Neural-network predictions for possibly hypothetical materials.

ML-r²SCAN+rVV10 run on a-In₂₁.₆Al₇.₉Ga₆.₃Ge₃.₅O₆₀.₇ (remark: a learned potential made the glass) finished: density = 5.77 g cm⁻³
ML-r2SCAN run on amorphous tungsten-nitrogen (42 at.% W and 58 at.% N) (remark: a learned potential made the glass) finished: density = 12.18 g cm⁻³
ML-r²SCAN+rVV10 run on a-Si₂₃La₁₂.₈B₁.₉O₅₁.₁N₁₁.₂ (remark: a learned potential made the glass) finished: density = 4.10 g cm⁻³
ML-r²SCAN+rVV10 run on a-Si₂₃.₆Ca₁₁.₆Y₇.₇O₃₀.₂N₂₆.₈ (remark: a learned potential made the glass) finished: density = 3.37 g cm⁻³
ML-r²SCAN+rVV10 run on a-La₂₇.₄Lu₁₄.₁O₅₀.₉N₇.₆ (remark: a learned potential made the glass) finished: density = 7.09 g cm⁻³
ML-r²SCAN+rVV10 run on amorphous Se67Bi16Ti14Si3 oxide (remark: a learned potential made the glass) finished: density = 4.86 g cm⁻³
ML-r²SCAN+rVV10 run on amorphous La39Hf38W23 oxynitride with 68% N (remark: a learned potential made the glass) finished: density = 8.09 g cm⁻³
ML-r²SCAN+rVV10 run on amorphous In43Sn28W22Zn7 oxide (remark: a learned potential made the glass) finished: density = 6.77 g cm⁻³